{"formula": "β-In0.5Ga1.5O3/β-Al0.75In0.25GaO3 heterostructure grown on β-Ga2O3(001)", "xc": "an ML model of a dielectric-dependent hybrid with spin–orbit coupling", "remark": "this method failed a lab check", "valence-band offset (β-In0.5Ga1.5O3 minus β-Al0.75In0.25GaO3) [eV]": 0.15}